Estimates for ideal, clean interfaces

calcium(001)/potassium bromide (110) by estimated r2SCAN+rVV10 (remark: this method failed a lab check: a work of adhesion's change between two substrates) -> W_sep 0.37 J m-2
face-centered cubic platinum(111)/tetragonal germanium dioxide (100) interface by estimated r2SCAN+rVV10 (remark: this method failed a lab check: work of separation) -> W_sep 0.69 J m-2
tetragonal HfSiS(001)/trigonal MgAl₂C₂(0001) interface by estimated r2SCAN+rVV10 (remark: this method failed a lab check: work of separation) -> W_sep 0.56 J m-2
osmium(0001)/B-terminated ditantalum boride (001) by estimated r2SCAN+rVV10 (remark: this method has passed no lab check, and failed one on pairs that react) -> W_sep 5.66 J m-2
Fd-3m Ge(110) on I-42d AgGaS2(103) by estimated r2SCAN+rVV10 -> W_sep 1.36 J m-2
face-centered cubic palladium(100)/cubic YbHg(110) interface by estimated r2SCAN+rVV10 -> W_sep 3.51 J m-2
rhenium(0001)/Al-terminated titanium aluminum carbide 312 (0001) by estimated r2SCAN+rVV10 (remark: this method has passed no lab check, and failed one on pairs that react) -> W_sep 4.16 J m-2
hexagonal titanium monoselenide (10-10)/FeB-type titanium monoboride (001) interface by estimated r2SCAN+rVV10 -> W_sep 2.65 J m-2
B1 holmium arsenide (100)/CuAu-I-type platinum manganese (101) interface by estimated r2SCAN+rVV10 -> W_sep 2.18 J m-2
I-4 Ni3P(101) on P6/mmm LaZn5(0001) by estimated r2SCAN+rVV10 -> W_sep 3.01 J m-2
pyrite copper disulfide (110)/hexagonal Hf₃Al₃C₅(0001) interface by estimated r2SCAN+rVV10 -> W_sep 2.76 J m-2
anti-ThCr2Si2-type La₂BiO₂(101)/orthorhombic copper zinc silicon sulfide (010) interface by estimated r2SCAN+rVV10 (remark: this method failed a lab check: work of separation) -> W_sep 0.71 J m-2
cubic Mo₃Ga(111)/cubic rubidium hexachlorotellurate (111) interface by estimated r2SCAN+rVV10 (remark: this method failed a lab check: work of separation) -> W_sep 1.61 J m-2
monoclinic CuAl(10-1)/orthorhombic ZrPtGe(001) interface by estimated r2SCAN+rVV10 -> W_sep 3.54 J m-2
orthorhombic perovskite barium titanate (100)/cubic zinc gallate (100) interface by estimated r2SCAN+rVV10 -> W_sep 2.03 J m-2
orthorhombic SrSi₆N₈(010)/trigonal barium antimonate (10-11) interface by estimated r2SCAN+rVV10 -> W_sep 1.6 J m-2
Fm-3m ThN(100) on Fm-3m LiCl(100) by estimated r2SCAN+rVV10 (remark: this method failed a lab check: work of separation) -> W_sep 1.09 J m-2
orthorhombic Cu₂SnTe₃(010)/hexagonal titanium(10-10) interface by estimated r2SCAN+rVV10 -> W_sep 2.76 J m-2
P-31c Ti3O(0001) on P63/mmc Na3P(10-10) by estimated r2SCAN+rVV10 (remark: this method failed a lab check: work of separation) -> W_sep 1.25 J m-2
hexagonal SrPd₅(10-10)/trigonal titanium ditelluride (0001) interface by estimated r2SCAN+rVV10 -> W_sep 1.59 J m-2
monoclinic tantalum triselenide (10-1)/hexagonal nickel arsenide (10-11) interface by estimated r2SCAN+rVV10 -> W_sep 0.8 J m-2
trigonal tantalum hemicarbide (01-11)/cubic iron(100) interface by estimated r2SCAN+rVV10 -> W_sep 4.03 J m-2
orthorhombic cadmium diphosphide (110)/hexagonal zinc oxide (11-20) interface by estimated r2SCAN+rVV10 -> W_sep 0.73 J m-2
hexagonal AuSn(0001)/tetragonal Nb₅Ge₃(211) interface by estimated r2SCAN+rVV10 -> W_sep 2.87 J m-2